crystal, space group, theory, shear modulus [GPa]
Ga₄Ti₂Si₃, C2/m, ML-DFT (r2SCAN), 77
HfScN, P-6m2, ML-DFT (r2SCAN), 83
Ba7C3BrN6F7, C2/c, ML-DFT (r2SCAN), 18.2
Ba3Pd4Ag2, C2/m, ML-DFT (r2SCAN), 19.2
Hf3CoIr2InGa2, Amm2, ML-DFT (r2SCAN), 69
InMnSi, P4/nmm, ML-r²SCAN+rVV10, 44.4
PtPd₈Ir₈Ti, Cmm2, ML-DFT (r2SCAN), 112
Pd₃ZrSc₄Sb₄, P-43m, ML-r²SCAN+rVV10, 52
In₃AgLa, I4mm, ML-DFT (r2SCAN), 28.6
Co₄Rh₂TaHfSb₄, I-4, ML-DFT (r2SCAN), 70
Au₉Ag₃Zn₂Sc₁₂, Pbam, ML-DFT (r2SCAN), 37.3
V₂LiNa₃Rb₂S₈, P-1, ML-DFT (r2SCAN), 9.2
In₄MnCdS₈, P-43m, ML-r²SCAN+rVV10, 24.1
As₂Mg₆In₃SbSe₆, P31m, ML-r²SCAN+rVV10, 19.5
Sr4ZnCuSe2O14, R3, ML-DFT (r2SCAN), 39.0
Cr₇PuLi₂₁F₄₅, P6₃/mmc, ML-DFT (r2SCAN), 36.5
ThSc12B6, R-3m, ML-DFT (r2SCAN), 52
Cr₂SeMg₃, Fd-3m, ML-DFT (r2SCAN), 32.7
Pd₂Si₃, I4/mmm, ML-DFT (r2SCAN), 29.8
Al₁₆Zn₈Li₁₆Se₃₇S₂, P1, ML-DFT (r2SCAN), 21.5
AlPSe, R-3m, ML-r²SCAN+D4, 16.6
Bi₂In₂La, Cmcm, ML-r²SCAN+rVV10, 17.9
Ti2NiPd9, P4/mmm, ML-DFT (r2SCAN), 78
Cs6Rb2MnW6O24·12H2O, R-3m, ML-r²SCAN+U, 8.8